Values estimated by a neural network.

According to ML-r2SCAN, Si and Sn on each other's sites in Sn3SiO8 [Immm] (charge: 0) has an energy to exchange two nearby atoms of 0.41 eV.
According to ML-r2SCAN with HSE06 band edges, Cu on Zn's site in ZnSe [P63mc] (in the growth that favours it most) (remark: further charges may be stable) has a formation energy with Fermi level in mid gap of 0.13 eV.
According to ML-r2SCAN, trigonal Y2Al4AgSnAu4 [P-3m1, No. 164] has a formation energy of -0.61 eV per atom.
According to ML-r2SCAN+U, WICl2F [Cm] has a shear modulus of 7.5 GPa.
According to ML-PBEsol, monoclinic Y2MgZn33Ga2Bi [C2/m, No. 12] has an estimated band gap of 0.00 eV.
According to ML-r2SCAN, cubic Ca2Sn [Fm-3m, No. 225] has a hole mass of 1.89 m_e.
According to ML-r2SCAN, Ti3Al3Bi2 [R32] has a shear modulus of 52 GPa.
According to ML-r2SCAN, glassy Si58Ta22B20 (remark: a learned potential made the glass; the modulus is about 15% above a fully relaxed glass's) has a Young's modulus of 145 GPa.
At the ML-r2SCAN+rVV10 level, P6/mmm YSi2(10-11) on R-3m GeSb2Te4(0001) (remark: this method failed a lab check) shows a work of separation of 0.47 J/m².
At the ML-HSE06 level, rhombohedral Ca7MgH16O16 [R3, No. 146] shows an estimated band gap of 6.19 eV.
At the ML-HSE06 level, a Pb-on-As antisite defect in tetragonal CaPbAs2 [I-42d, No. 122] (remark: further charges may be stable) shows a transition level above valence band (0/-1) of 0.33 eV.
According to ML-r2SCAN, cubic LaPt4Bi [F-43m, No. 216] has a shear modulus of 42.3 GPa.
According to ML-r2SCAN, cubic ordered K0.875Li0.125Si [Pa-3, No. 205] has a formation energy of -0.15 eV per atom.
At the ML-r2SCAN+U level, trigonal FeSnSbO6 [P-31c, No. 163] (remark: without LO-TO splitting) shows a highest zone-center phonon frequency of 719 cm⁻¹.
According to ML-HSE06, the (100) surface of monoclinic NiSn(CoO4)2 [C2/m, No. 12] (from the bulk band edges) has an ionization potential of 8.55 eV.
At the ML-HSE06 + spin-orbit coupling level, In0.75Ga0.25As0.1875P0.8125/In0.5Ga0.5As on InP(001) (remark: this method failed a lab check) shows an electron barrier from the first layer into the second of -0.26 eV.
According to ML-r2SCAN+rVV10 with HSE06 band edges, Zn(0001) on TiO2(110) (rutile structure) has an electron barrier of 0.50 eV.
According to ML-r2SCAN, glassy ZrO2-SiO2-Ta2O5 (molar ratio 47.1:35.3:17.6) (remark: a learned potential made the glass) has a static dielectric constant of 13.6.
According to ML-r2SCAN, the (0001) surface of trigonal YZrTiN2 [P-3m1, No. 164] has a surface energy of 1.78 J/m².
According to ML-r2SCAN, triclinic ordered SrSnV2W0.5Mo0.5O11 [P1, No. 1] has a formation energy of -2.49 eV per atom.
According to ML-r2SCAN, palladium containing dissolved cobalt at 850 kelvin has a free energy of segregation to grain boundaries of -0.17 eV.
According to ML-r2SCAN+rVV10, ZnGa2Sc2Se [P63mc] has a bulk modulus of 86 GPa.
At the ML-r2SCAN+U level, triclinic Li7W5O16 [P-1, No. 2] shows a mean electron effective mass of 5.5 electron masses.
At the ML-r2SCAN+rVV10 level, C30H32P2O8 [P-1] shows a formation energy of -0.29 eV per atom.